A fitted model's guesses (not first-principles results).

At the ML-r2SCAN+rVV10 with HSE06 band edges level, the Td-WTe2–MoSi2N4 monolayer interface (remark: this method failed a lab check) shows an n-SBH of 0.9 eV. At the ML-r2SCAN+rVV10 with HSE06 band edges level, the NbN(100)–antimonene monolayer interface (remark: this method failed a lab check) shows an n-SBH of 0.5 eV. According to ML-r2SCAN+rVV10 with HSE06 band edges, the ZrSiTe–GaS monolayer interface (remark: this method failed a lab check) has an n-SBH of 1.3 eV. At the ML-r2SCAN+rVV10 with HSE06 band edges level, the Zr(0001)–GaSe monolayer interface (remark: this method failed a lab check) shows an n-SBH of 1.6 eV. At the ML-r2SCAN+rVV10 with HSE06 band edges level, monolayer BiOI on NiAl(110) (remark: this method failed a lab check) shows an n-SBH of -0.2 eV. According to ML-r2SCAN+rVV10 with HSE06 band edges, monolayer WSSe (S side down) on Y(0001) (remark: this method failed a lab check) has an n-SBH of 0.6 eV. According to ML-r2SCAN+rVV10 with HSE06 band edges, monolayer SnS on Mo(110) (remark: this method failed a lab check) has an n-SBH of 0.9 eV. According to ML-r2SCAN+rVV10 with HSE06 band edges, monolayer BiOBr on Cu(100) (remark: this method failed a lab check) has an n-SBH of -0.5 eV. According to ML-r2SCAN+rVV10 with HSE06 band edges, the Ga(010)–MoSSe monolayer (Se side down) interface (remark: this method failed a lab check) has an n-SBH of 0.9 eV. According to ML-r2SCAN+rVV10 with HSE06 band edges, the Ta(111)–arsenene monolayer interface (remark: this method failed a lab check) has an n-SBH of 1.3 eV. At the ML-r2SCAN+rVV10 with HSE06 band edges level, monolayer PtTe2 on Cd(0001) (remark: this method failed a lab check) shows an n-SBH of 0.5 eV. According to ML-r2SCAN+rVV10 with HSE06 band edges, the TaC(100)–GaS monolayer interface (remark: this method failed a lab check) has an n-SBH of 0.3 eV. According to ML-r2SCAN+rVV10 with HSE06 band edges, the Y(0001)–ZrS2 monolayer interface (remark: this method failed a lab check) has an n-SBH of 0.4 eV. According to ML-r2SCAN+rVV10 with HSE06 band edges, the RhTe2–SnS monolayer interface (remark: this method failed a lab check) has an n-SBH of 1.5 eV. According to ML-r2SCAN+rVV10 with HSE06 band edges, the Ag(100)–BiOI monolayer interface (remark: this method failed a lab check) has an n-SBH of -0.6 eV. At the ML-r2SCAN+rVV10 with HSE06 band edges level, the Td-WTe2–ZrSe2 monolayer interface (remark: this method failed a lab check) shows an n-SBH of 0.2 eV.